Machine-learning estimates (not calculations).

| Compound | Space group | Method | Remark | Result |
|---|---|---|---|---|
| Sm2ZnO4 | Pnma | ML-r²SCANh | - | high-frequency dielectric constant ε<sub>∞</sub> 3.61 |
| Tl2S3 | C2/c | ML-r²SCAN+rVV10 | - | shear modulus 9.3 GPa |
| (10-10)-oriented Sc<sub>3</sub>Pt<sub>2</sub>In<sub>3</sub> surface | P-62m | ML-RPBE | - | ΔE_CO* (RPBE) -1.17 eV |
| MoN on AlGaAs2(001) | - | ML-r²SCAN with HSE06 band edges | this method failed a lab check | Schottky barrier height for electrons 1.02 eV |